Estimated by a model fitted to DFT

Compound; System; Theory; Remark; Result
α-Al2O3; V_O-Fe_i complex; ML-estimated HSE06; shallow levels aren't counted; thermodynamic charge transition level (-1/-2) from the valence band 7.53 eV
4H-SiC; O_C substitutional defect next to a single Pd atom replacing Si; ML-HSE06; shallow levels aren't counted; charge transition level (0/-1) below the conduction band minimum 0.26 eV
monoclinic HfO2; extra Hf atom between lattice sites and substitutional Sn on the Hf site side by side; surrogate HSE06; shallow levels aren't counted; transition level above valence band (+2/0) 4.14 eV